Q: What does ML-r²SCAN+rVV10 give for NbC (110) (rock salt type) covered by Al (001) (remark: this method failed a lab check)?
A: The reversible work per unit area to separate the interface into two free surfaces is 3.54 J m⁻².

Q: What does ML-r²SCAN+rVV10 give for TiN(001) on HfO2(001) (baddeleyite structure) (remark: this method failed a lab check)?
A: The reversible work per unit area to separate the interface into two free surfaces is 1.40 J m⁻².

Task: estimate the ML-r²SCAN+rVV10 result for MgF2 (101) (rutile type) covered by Zn (0001) (remark: this method failed a lab check).
Answer: reversible work per unit area to separate the interface into two free surfaces 0.34 J m⁻²

Task: estimate the ML-r²SCAN+rVV10 result for Zr-terminated SrZrO3 (101) (orthorhombic perovskite type) covered by CuZn (110) (remark: this method failed a lab check).
Answer: reversible work per unit area to separate the interface into two free surfaces 1.10 J m⁻²

Task: estimate the ML-r²SCAN+rVV10 result for AlF3 (11−20) (rhombohedral trifluoride type) covered by Ba (110) (remark: this method failed a lab check).
Answer: reversible work per unit area to separate the interface into two free surfaces 0.98 J m⁻²

Q: What does ML-r²SCAN+rVV10 give for NiSi (210) (MnP type) covered by Al3Sc (111) (remark: this method failed a lab check)?
A: The reversible work per unit area to separate the interface into two free surfaces is 2.64 J m⁻².

Q: What does ML-r²SCAN+rVV10 give for V(110) on TaN-ended Ta2N(−12−11) (ε-Fe2N structure) (remark: this method failed a lab check)?
A: The reversible work per unit area to separate the interface into two free surfaces is 4.74 J m⁻².

Task: estimate the ML-r²SCAN+rVV10 result for Cd(0001) on Y2Si2O7(110) (thortveitite structure) (remark: this method failed a lab check).
Answer: reversible work per unit area to separate the interface into two free surfaces 0.55 J m⁻²

Q: What does ML-r²SCAN+rVV10 give for CuPd(110) on B-ended ScB2(11−21) (aluminium diboride structure) (remark: this method failed a lab check)?
A: The reversible work per unit area to separate the interface into two free surfaces is 3.92 J m⁻².

Q: What does ML-r²SCAN+rVV10 give for Sb(0001) on LiF(001) (rock salt structure) (remark: this method failed a lab check)?
A: The reversible work per unit area to separate the interface into two free surfaces is 0.19 J m⁻².

Task: estimate the ML-r²SCAN+rVV10 result for Bi(0001) on SrO(110) (rock salt structure) (remark: this method failed a lab check).
Answer: reversible work per unit area to separate the interface into two free surfaces 0.73 J m⁻²

Task: estimate the ML-r²SCAN+rVV10 result for YB6 (111) (calcium hexaboride type) covered by Ni (001) (remark: this method failed a lab check).
Answer: reversible work per unit area to separate the interface into two free surfaces 3.33 J m⁻²

Task: estimate the ML-r²SCAN+rVV10 result for Pd2Si (10−11) (Fe2P type) covered by Cd (0001) (remark: this method failed a lab check).
Answer: reversible work per unit area to separate the interface into two free surfaces 1.73 J m⁻²

Task: estimate the ML-r²SCAN+rVV10 result for CaTiO3 (100) (orthorhombic perovskite type) covered by Mo (110) (remark: this method failed a lab check).
Answer: reversible work per unit area to separate the interface into two free surfaces 1.95 J m⁻²

Q: What does ML-r²SCAN+rVV10 give for TaN-terminated TaN (0001) (ε-TaN structure) covered by Ca (111) (remark: this method failed a lab check)?
A: The reversible work per unit area to separate the interface into two free surfaces is 3.02 J m⁻².

Q: What does ML-r²SCAN+rVV10 give for Tl(0001) on NbO(110) (niobium monoxide structure) (remark: this method failed a lab check)?
A: The reversible work per unit area to separate the interface into two free surfaces is 1.67 J m⁻².